{"compound": "C15H14BrMnN2O3S", "space_group": "P-1", "method": "ML-r2SCAN+rVV10", "hole effective mass mp* [m_e]": 22.5}
{"compound": "YMoP3", "space_group": "C2/m", "method": "ML-DD-r2SCANH with spin-orbit coupling", "estimated band gap [eV]": 0.22}
{"compound": "In0.1875Al0.8125As0.875Sb0.125–AlGaSb (12.5% Al) heterointerface, coherently strained to (001)-oriented InP", "method": "ML-HSE06 + spin-orbit coupling", "remark": "this method failed a lab check", "barrier height for electrons going from In0.1875Al0.8125As0.875Sb0.125 to Al0.125Ga0.875Sb [eV]": 0.11}
{"compound": "Sr2MgSi2O7", "space_group": "C2/c", "system": "O vacancy", "method": "ML-DD-RSH-CAM", "remark": "further charges may be stable", "(−1/0) thermodynamic transition level above the valence band edge [eV]": 8.11}
{"compound": "Bi3SbSe6", "space_group": "Pmc21", "method": "ML-HSE06", "estimated band gap [eV]": 1.29}
{"compound": "Cs2AuHg", "space_group": "P21/m", "system": "(20-1) slab", "method": "ML-r²SCAN", "vacuum work function [eV]": 1.74}
{"compound": "Hf5CrV2", "space_group": "I4/mcm", "method": "ML-r²SCAN", "estimated band gap [eV]": 0.00}
{"compound": "ZrPtGe", "space_group": "I41md", "method": "ML-PBEsol + spin-orbit coupling", "bulk resistivity at room temperature [μΩ·cm]": 68}